* film of Re on Ge (111): ML-r2SCAN specific interface energy γ<sub>i</sub> 1.38 J/m²
* a-HfO<sub>2</sub> covered by ScMg: ML-r2SCAN (remark: a learned potential made the glass; this method failed a lab check) EWF 3.30 eV
* P6/mmm YSi2(10-10) on Pnma Ni2Si(001), fit 4: ML-r²SCAN+rVV10 (remark: this method failed a lab check) interface separation energy 3.28 J/m²
* amorphous Hf42Ta34P24 oxide: ML-r2SCAN (remark: a learned potential made the glass) low-frequency dielectric constant 12.7
* La6YbAu2 in P21/c: ML-r2SCAN E<sub>form</sub> -0.40 eV atom⁻¹
* orthorhombic PdS<sub>2</sub> (001)/monoclinic La<sub>2</sub>Si<sub>2</sub>O<sub>7</sub> (011) heterointerface: ML-r²SCAN+rVV10 with HSE06 band edges E<sub>v</sub>(PdS<sub>2</sub>) - E<sub>v</sub>(La<sub>2</sub>Si<sub>2</sub>O<sub>7</sub>) 0.69 eV
* (110) AlTiSc<sub>4</sub> surface in Cmmm: ML-r2SCAN electron work function 3.29 eV
* Au<sub>2</sub>PtPd<sub>3</sub> in P4/mmm: ML-r2SCAN ħω_p 5.79 eV
* BaWO<sub>4</sub> (101) (scheelite type) covered by Pt (001): ML-r²SCAN+rVV10 with HSE06 band edges Φ<sub>Bn</sub> 3.26 eV
* Sb(0001) on Hf-ended SrHfO3(101) (orthorhombic perovskite structure): ML-r²SCAN+rVV10 with HSE06 band edges Φ<sub>Bn</sub> 3.44 eV
* Ge/In0.25Ga0.75As0.25P0.75 on GaAs(110): ML-HSE06 + spin-orbit coupling (remark: this method failed a lab check) E<sub>c</sub>(In<sub>0.25</sub>Ga<sub>0.75</sub>As<sub>0.25</sub>P<sub>0.75</sub>) - E<sub>c</sub>(Ge) 0.18 eV
* Sb2NbBi in P42/mmc, (201) surface: ML-LDA electron work function 4.46 eV
* Ag<sub>2</sub>Cu<sub>2</sub>Zn<sub>2</sub>Mn<sub>2</sub>Ca in I4/m: ML-r2SCAN shear modulus G 28.6 GPa
* Cu<sub>3</sub>PSe<sub>4</sub> in Pmn2<sub>1</sub>, arsenic at the selenium position, Δμ at the growth limit of lowest defect ΔH<sub>f</sub>: ML-r²SCAN with HSE06 band edges (remark: further charges may be stable) formation energy ΔE<sub>f</sub> with the Fermi level at the center of the bandgap 0.76 eV
* HgLi<sub>2</sub>SiSeS<sub>3</sub> in Cm: ML-r²SCANh estimated E<sub>gap</sub> 2.78 eV
* Si0.3125Ge0.6875/Si0.96875Ge0.03125 on Ge(110): ML-HSE06 + spin-orbit coupling (remark: this method failed a lab check) E<sub>v</sub>(Si<sub>0.3125</sub>Ge<sub>0.6875</sub>) - E<sub>v</sub>(Si<sub>0.96875</sub>Ge<sub>0.03125</sub>) 0.34 eV
* amorphous Ge49Sb35B16 oxide: ML-r²SCAN with HSE06's shift (remark: a learned potential made the glass; this method failed a lab check) estimated optical band gap (Tauc) 4.04 eV
* Sc3PtAs4 in Pm-3m: ML-r2SCAN estimated E<sub>gap</sub> 0.00 eV
* ZnLi<sub>2</sub>SiSe<sub>4</sub> in Pmn2<sub>1</sub>, silicon antisite on the zinc site: ML-r²SCAN with HSE06 band edges (remark: further charges may be stable) (0/+1) CTL above the VBM 1.46 eV
* film of Ti<sub>3</sub>Sb on Ga<sub>2</sub>AsSb (001): ML-r2SCAN specific interface energy γ<sub>i</sub> 0.10 J/m²
* LaGe<sub>3</sub>Bi<sub>3</sub>O<sub>12</sub> in R-3: ML-r2SCAN (remark: without LO-TO splitting) highest optical phonon frequency at Γ 812 cm^-1
* Pd<sub>2</sub>Si (11−21) (Fe2P type) covered by CoAl (110): ML-r²SCAN+rVV10 (remark: this method failed a lab check) work of interfacial separation per unit area 3.32 J/m²
* Sc2SnTe in R-3m, (0001) surface: ML-r2SCAN surface energy γ 0.88 J/m²
* PuMgAcO<sub>6</sub> in P312: ML-r²SCAN+U (remark: without LO-TO splitting) highest optical phonon frequency at Γ 695 cm^-1